PbTiO3/PbZr0.5Sn0.5O3 heterojunction grown on Ba0.5Pb0.5Sn0.5Ti0.5O3(001)
functional: an ML model of a dielectric-dependent hybrid + spin-orbit coupling
remark: this method failed a lab check
VBO (first layer relative to the second layer): 0.3 eV

β-(Al0.75Ga0.25)2O3/β-(Al0.625Ga0.375)2O3 heterojunction grown on β-AlIn0.25Ga0.75O3(001)
functional: an ML model of a dielectric-dependent hybrid + spin-orbit coupling
remark: this method failed a lab check
VBO (first layer relative to the second layer): -0.1 eV

BiLuO3/Ba0.5Sr0.5HfO3 heterojunction grown on SrTiO3(001)
functional: an ML model of a dielectric-dependent hybrid + spin-orbit coupling
remark: this method failed a lab check
VBO (first layer relative to the second layer): 1.5 eV

PbHf0.75Sn0.25O3/PbTiO3 heterojunction grown on BaSn0.75Ge0.25O3(001)
functional: an ML model of a dielectric-dependent hybrid + spin-orbit coupling
remark: this method failed a lab check
VBO (first layer relative to the second layer): -0.3 eV

SrHfO3/YAlO3 heterojunction grown on LaAlO3(001)
functional: an ML model of a dielectric-dependent hybrid + spin-orbit coupling
remark: this method failed a lab check
VBO (first layer relative to the second layer): -0.1 eV

NaSbO3/KTa0.25Nb0.75O3 heterojunction grown on NaTa0.5Sb0.5O3(001)
functional: an ML model of a dielectric-dependent hybrid + spin-orbit coupling
remark: this method failed a lab check
VBO (first layer relative to the second layer): -0.8 eV

LaScO3/La0.5Bi0.5LuO3 heterojunction grown on BaTiO3(001)
functional: an ML model of a dielectric-dependent hybrid + spin-orbit coupling
remark: this method failed a lab check
VBO (first layer relative to the second layer): -1.0 eV

NaTa0.25Sb0.75O3/CaSnO3 heterojunction grown on AgNbO3(001)
functional: an ML model of a dielectric-dependent hybrid + spin-orbit coupling
remark: this method failed a lab check
VBO (first layer relative to the second layer): 0.1 eV